Surrogate-model predictions

When Pm-3m HoTl(111) on Pm-3m VIr3(100) is calculated with ML-r2SCAN+rVV10, the work of separation W_sep is 4 J/m2. We ran ML-r2SCAN+rVV10 on cubic Cu3TaSe4(100) deposited on cubic NdN(100) and found that its work of separation W_sep is 1.1 J/m2. We ran ML-r2SCAN+rVV10 on monoclinic Pt3Si(11-1) deposited on orthorhombic AlGaN2(100) [wurtzite (11-20)] (remark: this method failed a lab check: work of separation) and found that its work of separation W_sep is 2.7 J/m2. When cubic MgCu2(110) deposited on hexagonal NbN(10-10) is calculated with ML-r2SCAN+rVV10, the work of separation W_sep is 2.2 J/m2. We ran ML-r2SCAN+rVV10 on Pnma PtSi(011) on P2/c ZnWO4(110) (remark: this method failed a lab check: work of separation) and found that its work of separation W_sep is 2.3 J/m2. When cubic V3Si(100) deposited on cubic MgCu2(110) is calculated with ML-r2SCAN+rVV10, the work of separation W_sep is 3.3 J/m2. We ran ML-r2SCAN+rVV10 on cubic Cu15Si4(100) deposited on cubic RhSi(100) and found that its work of separation W_sep is 2.9 J/m2. We ran ML-r2SCAN+rVV10 on Be(0001) bonded to FeSi-type RhSi(110) (remark: this method has passed no lab check, and failed one on pairs that react) and found that its work of separation W_sep is 2.6 J/m2.